Estimates, from a fitted model

Columns: ML-estimated fundamental gap [eV]; ML-estimated heat of formation [eV/atom]; ML-estimated melting temperature [K]
Sr3O4 is 3.81 -2.7 1800
F3RbSm is 2.59 -3.5 1300
Ba2SiSe2S2 [P21/m] is 3.42 -1.8 1500
CsZrAgSe3 is 1.13 -1.2 1300
H2O10Se3Zn3 is 4.65 -1.3 800
BPd2Sb2Zr is 0.58 -0.57 1400
BaRb4S8V2 is 2.11 -1.4 1100
Zn0.75Hg0.25Sc2Se4 is 1.21 -1.5 1600
K2PbBr6 is 2.24 -1.3 700
Cl3GeK is 3.91 -1.5 470
B2Mg2O7Pb is 3.42 -2.4 1500
RbB2SbO5.75N0.25 is 4.14 -2.2 1300
Sb1.97Sc0.03Se3 is 1.11 -0.29 880
GaSe0.44Te0.56 is 1.62 -0.67 1100
NaTa3(SeO6)2 is 4.11 -2.3 1300
Cd12Ge17In8O58 is 3.57 -1.8 1600